Compound; Space group; Functional; Elastic constant (C66) [GPa]
BeN6Re3; Amm2; ML-r2SCAN; 154.4
Ba2HoO6Ru; P21/c; ML-r2SCAN; 81.9
Ca8Co7Fe8NiP16; Cmm2; ML-r2SCAN+rVV10; 68.2
BaPt5Ge3; Cmcm; ML-r2SCAN; 42.0
AlScSiY7; Pm; ML-r2SCAN; 36.7
BaP4RaSr4; P21/c; ML-r2SCAN+rVV10; 19.6
Fe8UZn4; I4/mmm; ML-r2SCAN; 38.1
CaO9Si4; Pnnm; ML-r2SCAN; 51.0
Al2BiRh2; I4/mmm; ML-r2SCAN+rVV10; 63.5
Sr2Mg2As2O; C2/m; ML-r2SCAN; 37.4
Ge3InPr3; Imm2; ML-r2SCAN; 64.8
CaCuSbSe3; P21/m; ML-r2SCAN+rVV10; 35.8